crystal; space group; method; result
Li4Te4Mo13W2Se6S8; P21/c, no. 14; ML-HSE06; electronic permittivity 10.3
MgGeBr4; R-3m, no. 166; ML-HSE06; electronic permittivity 4.21
Pr2MgIrO6; P21/c; ML-PBEsol+U; electronic permittivity 6.73
DyGaO3 (dysprosium orthogallate); Pnma, no. 62; ML-HSE06, on the structure from r2SCAN; electronic permittivity in HSE06 4.01